Correction: the ML-estimated work function of SrTe6 is 4.5 eV.